Surrogate-model predictions (not calculations):

We ran ML-r2SCAN+rVV10 with HSE06 band edges on TiAl(101) on SiO2(110) (rutile structure) and found that its n-type Schottky barrier is 3.37 eV.

We ran ML-r2SCAN+rVV10 with HSE06 band edges on Tl(0001) on top of LaAlO3(10−10) and found that its n-type Schottky barrier is 1.44 eV.